Zr3OsB4 [Pmmm]
functional: ML-r2SCAN
shear modulus μ: 177 GPa

Pb2ZrTiO6(110) [perovskite (100)] on top of CsPbCl3(110), lattice match 2
functional: ML-r2SCAN+rVV10
remark: this method failed a lab check
work of separation: 0.64 J/m^2

Sr3In4Ge2 [P-62m]
functional: ML-r2SCAN
estimated E_g: 0.00 eV

Re-ended ReB2(0001)/Ni(001) interface
functional: ML-r2SCAN+rVV10
remark: this method failed a lab check
work of separation: 5.35 J/m^2